formula & space group & case & functional & remark & result \\
\hline
C$_{16}$H$_{11}$O$_{3}$ & No. 2 & - & ML-r2SCAN+rVV10 & - & mean electron effective mass 5.6 m_e \\
(100) IrMgSb surface & No. 216 & - & ML-r2SCAN & - & work function 4.15 eV \\
rock-salt KF(100)/hexagonal WSe$_{2}$(0001) interface, fit 2 & - & - & ML-r2SCAN+rVV10 & this method failed a lab check & work of separation 0.24 J/m² \\
glassy (SiO$_{2}$)$_{0.78}$(Nb$_{2}$O$_{5}$)$_{0.22}$ & - & - & ML-r2SCAN+rVV10 & a learned potential made the glass & density 2.92 g/cm³ \\
amorphous Si87Mg13 oxide & - & - & ML-r2SCAN & a learned potential made the glass & formation energy -2.91 eV/atom \\
C-N-Si-B glass (33 at.% N, 20 at.% Si and 12 at.% B, balance C, 2.898 g/cc) & - & - & ML-r2SCAN+rVV10 & a learned potential made the glass & formation energy -0.34 eV/atom \\
(110) MoTa$_{5}$ surface & No. 123 & - & ML-r2SCAN & - & surface energy 2.69 J/m2 \\
YMg2Ga6 & P6/mmm & (0001) surface & ML-r2SCAN & - & work function 3.70 eV \\
As$_{2}$B$_{3}$P & No. 36 & P$_\text{B}$ defect & ML-HSE06 & further charges may be stable & transition level above valence band (+1/0) 1.20 eV \\
(30$\bar{3}$4) GaPd$_{6}$Ta surface & No. 194 & - & ML-r2SCAN & - & work function 4.73 eV \\
Ba$_{7}$Bi$_{2}$La$_{3}$NaSb & No. 11 & - & ML-r2SCAN+rVV10 & - & shear modulus 9.8 GPa \\
CuMg$_{28}$MnO$_{32}$ & No. 123 & - & ML-r2SCAN+U & - & mean electron effective mass 6.5 m_e \\
SnSe(010) [Cmcm] on top of tetragonal ZnSiAs$_{2}$(101) & - & - & ML-r2SCAN+rVV10 with HSE06 band edges & - & valence offset (film less substrate) 0.26 eV \\
Y4RuIn & F-43m & - & ML-r2SCAN, from the Fermi surface & - & mean plasma frequency 1.25 eV \\
Cd$_{2}$P$_{2}$Sr & No. 164 & - & ML-r2SCAN and r2SCAN+rVV10 & - & static dielectric constant 17.5 \\
AgBiSe2 & P-3m1 & (0001) surface, from the bulk band edges & ML-HSE06 & - & ionization energy 5.17 eV \\
Gd$_{2}$Se$_{4}$Sr & No. 122 & at T = 300 K & ML-r2SCAN+rVV10 & - & isotopically pure lattice thermal conductivity 1.33 W/(m K) \\
V$_{2}$C/AlGaAs$_{2}$(001) Schottky junction & - & - & ML-r2SCAN & - & interface energy 1.55 J/m² \\
Ag$_{5}$LaS$_{6}$Sr$_{2}$ & No. 12 & Sr$_\text{La}$ defect & ML-r2SCAN with HSE06 band edges & further charges may be stable & transition level above valence band (0/-1) 0.06 eV \\
La$_{0.45}$Sb$_{0.43}$Se$_{0.12}$ glass & - & - & ML-r2SCAN & a learned potential made the glass & static dielectric constant 24.6 \\
K2ZrSi3O9 & P63/m & Ti on Zr's site & ML-DD-RSH-CAM & further charges may be stable & transition level above valence band (+1/0) 1.93 eV \\
amorphous S76Sc24 oxynitride with 70% N & - & - & ML-r2SCAN & a learned potential made the glass & static dielectric constant 11.2 \\
face-centered cubic Al & - & dilute Ge dopant & ML-r2SCAN & - & heat of solution from its element 0.68 eV \\
Sr4BiPO & I4mm & (110) surface & ML-r2SCAN+rVV10 & - & surface energy 0.73 J/m2 \\